Formula	Symmetry	Case	Method	Remark	Result
NaI(100)/MgGeP₂(110) interface	-	-	ML-r²SCAN+rVV10 with HSE06 band edges	-	band offset VBM(NaI) − VBM(MgGeP₂) -1.18 eV
hexagonal Co₁₂Ga₃Ge	P6̄2m	-	ML-DFT-r2SCAN	-	B_0 182 GPa
largely disordered Ca₃W/HfO₂ stack	-	-	ML-DFT-r2SCAN	a learned potential made the glass; this method failed a lab check	metal gate effective work function 3.31 eV
monoclinic MgTa₆O₁₆	Pm	-	ML-DFT-HSE06	-	predicted bandgap energy 4.26 eV
orthorhombic CaPrPt	Pnma	-	ML-DFT-r2SCAN	-	plasma frequency ω_p 2.56 eV
Ta₅B₆ in contact with GaN(0001̄)	-	-	ML-DFT-r2SCAN	-	interfacial energy γ 1.69 J/m²
orthorhombic K₄Mg₃Be₂CuP₅	Ibam	-	ML-DFT-r2SCAN	-	low-frequency dielectric constant 11.1
amorphous Sb12Ga6Te72Se10	-	-	ML-r²SCAN+D3	a learned potential made the glass	formation energy per atom (ΔE_f) -0.01 eV atom⁻¹
tetragonal Zr₂Pd₉In	P4/mmm	-	ML-DFT-r2SCAN	-	B_0 176 GPa
monoclinic BaSr₈Ca₂	C2/m	-	ML-DFT-r2SCAN	-	plasma frequency ω_p 1.66 eV
YC2	P21212	(011) surface	ML-DFT-r2SCAN	-	work function φ 2.71 eV
MgZn2WN4	I-42m	at 300 K	ML-DFT-r2SCAN	-	k_L (no isotope scattering) 41 W/(m·K)
ZrTe₂/1L-SnS₂ junction	-	-	ML-r²SCAN+rVV10	-	unrelaxed separation energy per unit area 0.22 J/m²
Na2ZnUF8	I-4m2	-	ML-r²SCAN+U	-	formation enthalpy -3.39 eV atom⁻¹
Hf6C	P-31m	-	ML-DFT-r2SCAN	-	B_0 124 GPa
monoclinic Rb₃Nb₆SeBr₁₇	C2/c	-	ML-r²SCAN+rVV10	-	electron effective mass 9.7 m_0
silicon boron aluminum strontium oxynitride glass (Si₀.₅₂B₀.₂Al₀.₁₅Sr₀.₁₃O₀.₇₇₈N₀.₆₁₁)	-	-	ML-DFT-r2SCAN	a learned potential made the glass	zero-frequency dielectric constant 7.48
I4/mmm KAgO(101) on I41/amd SrCu2O2(100)	-	-	ML-r²SCAN+rVV10	this method failed a lab check	work of separation W_sep 0.94 J/m²
bilayer NbOCl2	-	-	ML-r²SCAN+rVV10	this method failed a lab check	ideal work of separation 0.218 J/m²
Cs₂SnCl₆(111)/YPt₂(110)	-	-	ML-r²SCAN+rVV10	this method failed a lab check	work of separation W_sep 1.33 J/m²
hexagonal BeSe (beryllium selenide)	P6₃mc	substitutional As on the Se site (As_Se)	an ML model of the study of a defect (r²SCAN+rVV10, against HSE06's band edges, with one trapped carrier's self-interaction removed)	further charges may be stable	defect formation energy at mid-gap under the most favorable growth conditions 0.13 eV
Ni₃B in contact with AlSb(001)	-	-	ML-r²SCAN with HSE06 band edges	this method failed a lab check	Schottky barrier Φ_n 0.99 eV
tetragonal CuAl₂AsTe₂	I4̄m2	-	ML-DFT-r2SCAN	-	r2SCAN electronic dielectric constant 8.5
cubic GaAl₃Sb₄	P4̄3m	substitutional O on the Sb site (O_Sb)	ML-DFT-HSE06	further charges may be stable	(0/-) acceptor level above the valence band 0.63 eV